Learned estimates of DFT results for real and hypothetical materials.

CdSe/Hg0.375Cd0.625Se0.5625Te0.4375 (substrate: ZnTe(001))
functional: ML-HSE06+SOC
remark: this method failed a lab check
ΔEv (CdSe relative to Hg0.375Cd0.625Se0.5625Te0.4375): -0.69 eV

Cd0.5625Mg0.4375Se0.75Te0.25/InGaP (93.75% In) (substrate: GaAs(001))
functional: ML-HSE06+SOC
remark: this method failed a lab check
ΔEv (Cd0.5625Mg0.4375Se0.75Te0.25 relative to In0.9375Ga0.0625P): -0.15 eV

GaAsSb (31.25% Sb)/In0.1875Al0.8125As0.5Sb0.5 (substrate: Ge(110))
functional: ML-HSE06+SOC
remark: this method failed a lab check
ΔEv (GaAs0.6875Sb0.3125 relative to In0.1875Al0.8125As0.5Sb0.5): 0.11 eV

InGaP (81.25% In)/AlAs (substrate: In0.25Al0.75Sb(001))
functional: ML-HSE06+SOC
remark: this method failed a lab check
ΔEv (In0.8125Ga0.1875P relative to AlAs): 0.01 eV

Cd0.4375Mg0.5625S0.8125Te0.1875/AlGaSb (6.25% Al) (substrate: InP(110))
functional: ML-HSE06+SOC
remark: this method failed a lab check
ΔEv (Cd0.4375Mg0.5625S0.8125Te0.1875 relative to Al0.0625Ga0.9375Sb): -2.09 eV

Hg0.375Zn0.625S0.125Te0.875/HgZnS (68.75% Hg) (substrate: GaSb(110))
functional: ML-HSE06+SOC
remark: this method failed a lab check
ΔEv (Hg0.375Zn0.625S0.125Te0.875 relative to Hg0.6875Zn0.3125S): 0.64 eV

InGaAs (50% In)/AlAsP (93.75% P) (substrate: GaP(001))
functional: ML-HSE06+SOC
remark: this method failed a lab check
ΔEv (In0.5Ga0.5As relative to AlAs0.0625P0.9375): 1.41 eV

AlGaAs (50% Al)/AlGaSb (68.75% Al) (substrate: InP(001))
functional: ML-HSE06+SOC
remark: this method failed a lab check
ΔEv (Al0.5Ga0.5As relative to Al0.6875Ga0.3125Sb): -0.69 eV

ZnTe/Al0.9375Ga0.0625Sb on GaSb(110)
functional: ML-HSE06+SOC
remark: this method failed a lab check
ΔEv (ZnTe relative to Al0.9375Ga0.0625Sb): -0.48 eV

Ge/SiGe (62.5% Ge) (substrate: Ge0.9Sn0.1(110))
functional: ML-HSE06+SOC
remark: this method failed a lab check
ΔEv (Ge relative to Si0.375Ge0.625): 0.21 eV

InGaAs (68.75% In)/InGaP (68.75% In) (substrate: GaAs(001))
functional: ML-HSE06+SOC
remark: this method failed a lab check
ΔEv (In0.6875Ga0.3125As relative to In0.6875Ga0.3125P): 0.64 eV

In0.75Al0.25As0.625P0.375/In0.25Ga0.75As0.25Sb0.75 on In0.5Al0.5As(001)
functional: ML-HSE06+SOC
remark: this method failed a lab check
ΔEv (In0.75Al0.25As0.625P0.375 relative to In0.25Ga0.75As0.25Sb0.75): -1.00 eV

HgMgTe (25% Hg)/CdSeTe (68.75% Te) (substrate: Hg0.25Zn0.75Te(001))
functional: ML-HSE06+SOC
remark: this method failed a lab check
ΔEv (Hg0.25Mg0.75Te relative to CdSe0.3125Te0.6875): -0.16 eV

AlGaN (50% Al)/InGaN (37.5% In) (substrate: GaN(0001))
functional: ML-HSE06+SOC
remark: this method failed a lab check
ΔEv (Al0.5Ga0.5N relative to In0.375Ga0.625N): -0.72 eV

InP/ZnSe (substrate: In0.125Al0.875Sb(001))
functional: ML-HSE06+SOC
remark: this method failed a lab check
ΔEv (InP relative to ZnSe): 0.21 eV

GaSb/Zn0.9375Mg0.0625S0.3125Se0.6875 (substrate: Si0.75Ge0.25(001))
functional: ML-HSE06+SOC
remark: this method failed a lab check
ΔEv (GaSb relative to Zn0.9375Mg0.0625S0.3125Se0.6875): 2.20 eV